Formula & Space group & System & Theory & Remark & Result \\
\hline
cubic Al (110)/orthorhombic SiSe$_{2}$ (100) stack & - & - & ML-r²SCAN+rVV10 with HSE06 band edges & this method failed a lab check & electron Schottky barrier 0.35 eV \\
amorphous Ti69Nb18Si13 oxide & - & - & ML-r²SCAN+rVV10 & a learned potential made the glass & E-modulus 101 GPa \\
Ta(Fe) alloy at 550 K & - & - & ML-r2SCAN & - & free energy change per solute atom on segregation from the bulk to grain boundaries -0.92 eV \\
MgP$_{2}$ & Pna2$_{1}$, No. 33 & Al$_{P}$ & an ML model of the study of a defect (r²SCAN, against HSE06's band edges) & further charges may be stable & energy of formation of the defect with the Fermi energy at the gap centre, in the growth limit that favours it 3.11 eV \\
a-ZrO$_{2}$–crystalline Hf$_{3}$MoN$_{4}$ interface, interfacial oxygen 7 nm⁻² & - & - & ML-r2SCAN & a learned potential made the glass; this method failed a lab check & effective work function (EWF) 4.45 eV \\
tetragonal SnF$_{4}$ (001) on cubic CaO (100) & - & - & ML-r²SCAN+rVV10 & this method failed a lab check & W$_{sep}$ 0.45 J m⁻² \\
TiTaNb$_{4}$ & Fmmm, No. 69 & - & ML-r2SCAN & - & E$_{form}$ 0.04 eV atom⁻¹ \\
BaLi3NpNiTe6 & P-4 & - & ML-r2SCAN & - & m$_{e}$* 2.9 m₀ \\